Neural-network predictions for real and hypothetical materials (not simulated directly):

Calculations on Ca₃Mg₉Mo₃WSe₆O₁₈ (Pa3̄) with ML-r²SCAN+U yield a density of 4.4 g cm⁻³.

With ML-r²SCAN+U, we obtain for CrSn3(PO4)4 (Pm) a density of 4.2 g cm⁻³.